Machine-learning estimates, not calculations

With ML-estimated HSE06, we obtain for a Ni interstitial defect adjacent to a vanadium interstitial defect in cubic diamond (carbon) a pair binding energy ((Ni$_\text{i}$–vanadium$_\text{i}$)$^{+2}$ from Ni$_\text{i}^{+1}$ + vanadium$_\text{i}^{+1}$, positive means attraction) of 0.71 eV. Calculations on the Mo-on-Hf substitution immediately neighbouring one Li atom in place of a host Hf atom in monoclinic HfO2 with ML-HSE06 yield a neutral-state association energy of 4.02 eV. With estimated HSE06, we obtain for a complex of a B atom occupying a N site and a Co_i interstitial in bulk hexagonal BN a binding energy of the pair in charge state 0 of 3.09 eV. With surrogate HSE06, we obtain for indium in place of one aluminum atom paired with a K_i interstitial in corundum (Al2O3) a charge-neutral pair binding energy of 0.99 eV. With ML-HSE06, we obtain for Zr in place of one Ga atom beside F at a N site in wurtzite GaN a binding energy (Fermi level at the valence band's top) of -1.03 eV. With estimated HSE06, we obtain for one Mn atom in place of a host Ga atom next to Ni at a site normally held by Ga in 3C-GaP an energy gain upon Mn_Ga(0) + Ni_Ga(-1) → Mn_Ga–Ni_Ga(-1) of 0.15 eV. With ML-estimated HSE06, we obtain for La at a site normally held by Hf adjacent to substitutional Mn on the Zr site in Hf0.5Zr0.5O2 in hafnia's polar orthorhombic form, with Hf and Zr in alternate (001) planes a binding energy at E_F = mid-gap of 0.15 eV. Calculations on substitutional Se on the O site and As occupying one O site side by side in hexagonal La2O3 (space group P-3m1) with surrogate HSE06 yield a defect-pair binding energy for As_O(+5) + Se_O(+2) → As_O–Se_O(+7) of 0.22 eV. Calculations on the 1NN complex of the Sb_Ga substitutional defect with P on the As sublattice in zinc-blende GaAs with ML-HSE06 yield a binding energy with the Fermi level at the conduction band's bottom of 0.27 eV. With estimated HSE06, we obtain for the 1NN complex of a single Mg atom replacing Ge with the W-on-Ge substitution in hexagonal GeO2 a fixed-charge binding energy for Mg_Ge(-2) + W_Ge(+2) → Mg_Ge–W_Ge(0) of 3.46 eV. Calculations on Ga on Sn's site next to Si on O's site in rutile SnO2 with ML-estimated HSE06 yield a pair binding energy at total charge +3 of 3.16 eV. Calculations on S substituting for O next to Sn substituting for In in InGaZnO4 (space group P2/m) (an ordered alloy) with ML-predicted HSE06 yield a binding energy for all-neutral constituents of -0.12 eV. With ML-estimated HSE06, we obtain for a Li_i interstitial beside a B_Si substitution in 4H-SiC a charge-neutral pair binding energy of 4.13 eV. With surrogate HSE06, we obtain for a complex of the N_O substitutional defect and the Be_Si substitutional defect at nearest-neighbour separation in α-quartz SiO2 (space group P3221) a binding energy in the neutral charge state of 2.83 eV. Calculations on the Mn_Zr-Y_Zr complex in monoclinic ZrO2 with ML-HSE06 yield a binding energy (positive if they attract) (Mn_Zr(0) + Y_Zr(-1) → Mn_Zr–Y_Zr(-1)) of 0.14 eV. With estimated HSE06, we obtain for the Nb_Si-O_i pair in β-Si3N4 (space group P63/m) a complex binding energy with E_F at the valence band's top of 0.68 eV.